All values below are estimates from a machine-learned model of what the named method would give, not calculations or measurements. Some random noise has been added.

In the ML-estimated r2SCAN description of an interface between NiB and Si(110) containing the Al_i defect (remark: an idealized interface), the segregation energy is -2.75 eV.
If you need the solute segregation energy (energy with the dopant at its preferred interface site less that with it in the semiconductor) for a single F interstitial at the boundary between Si(110) and a film of La (remark: an idealized interface), ML-estimated r2SCAN gives -3.0 eV.
The value we adopt for the ML-estimated r2SCAN segregation energy of an interface between ScGe (CrB type) and SiGe(110) containing the Nb_i defect (remark: an idealized interface) is -1.1 eV.
We consider an extra Cu atom between lattice sites at the junction of RhSi and Ge(001) (remark: an idealized interface), for which the ML-estimated r2SCAN segregation energy per atom (most stable interface position minus a position inside the semiconductor) is -1.87 eV.
Our ML-estimated r2SCAN estimate of the interface segregation energy (referenced to the dopant inside the semiconductor, negative if the best interface site attracts it) for substitutional C at the plane of contact between Ca5Ge3 (relaxed from COD 1525750) and Ge(001) (remark: an idealized interface) is about -0.1 eV.
In the ML-estimated r2SCAN description of Cr at an interstitial site at the Tm/SiGe(001) interface (remark: an idealized interface), the interfacial segregation energy (energy at the preferred interface site, taking the semiconductor interior as zero) is about -2.0 eV.
ML-estimated r2SCAN best-site segregation energy for Ga on the Ge sublattice located at the Ge(110)/Nb2AlC boundary (remark: an idealized interface): -0.9 eV.
For a single Sn atom replacing Ge at the interface that Ge(001) forms with amorphous La0.6Al0.4O1.5 (remark: an idealized interface; a learned potential made the glass), we find the ML-estimated r2SCAN dopant segregation energy (best interface site relative to the semiconductor interior, negative if the interface is preferred) to be -0.2 eV.
If you need the interface segregation energy for a single Ni interstitial located at the Si(111)/IrGe boundary (remark: an idealized interface), ML-estimated r2SCAN gives -1.03 eV.
Next is an interstitial Nb atom at the interface that Si(001) forms with Mo2B (remark: an idealized interface), where ML-estimated r2SCAN puts the interfacial dopant segregation energy at about -2.03 eV.
The ML-estimated r2SCAN interfacial segregation energy (energy at the preferred interface site, taking the semiconductor interior as zero) for a single Al atom replacing Si at the GdSi/SiGe(110) interface (remark: an idealized interface) is -0.6 eV.
The segregation energy (dopant energy at the best interface site minus that inside the semiconductor) that ML-estimated r2SCAN assigns to interstitial Ru at the interface between Ir and Ge(001) (remark: an idealized interface) is about -2.8 eV.
For the bulk-to-interface segregation energy of one C atom in an interstitial position at the Si(110) face beneath a layer of HfRh3 (relaxed from COD 1537856) (remark: an idealized interface), ML-estimated r2SCAN yields -1.8 eV.
